Compound; Symmetry; Theory; Mean electron mass [electron masses]
RbLiTlSb; R3m; ML-r2SCAN+rVV10; 0.4
AgF3Ra; P-1; ML-r2SCAN+U; 0.5
Ca3Fe4O10Sr; P1; ML-r2SCAN+U; 7
Ag2F8Sr; I-4; ML-r2SCAN; 14
CaMo2O14P4; P-1; ML-r2SCAN+U; 5
NpTi2O6; C2/m; ML-r2SCAN+U; 6
AlMnScSe4; P3m1; ML-r2SCAN+rVV10; 0.5
F6KMgTa; P-31c; ML-r2SCAN+U; 32
AlF6MgNO; Ima2; ML-r2SCAN+rVV10; 13
KRbSnO3; C2/c; ML-r2SCAN; 0.4
Mo2O12Sc3W; P312; ML-r2SCAN+U; 2.6
F5Mn3O; Pmn21; ML-r2SCAN+U; 3
Ca3Cl2F20Pd4; P21/m; ML-r2SCAN; 5
BiO4PbSb; Cmm2; ML-r2SCAN; 0.5
C16H11BrO2; P-1; ML-r2SCAN+rVV10; 7
Ag2CoSnF6; P-1; ML-r2SCAN+U; 0.7
ClLi; P4/mmm; ML-r2SCAN; 0.5
Ge13PSb17Ti; P-1; ML-r2SCAN; 0.4
At3Y; C2/m; ML-r2SCAN+rVV10; 0.9
GeMgO4Zn; Imma; ML-r2SCAN; 0.3
AgBaP; P213; ML-r2SCAN+rVV10; 0.8
Cl8K6Sr; Fm-3m; ML-r2SCAN+rVV10; 0.5
Ca2GdO6Ru; C2/m; ML-r2SCAN+rVV10; 1.0
Cl2F2HgRb2; I4/mmm; ML-r2SCAN; 0.6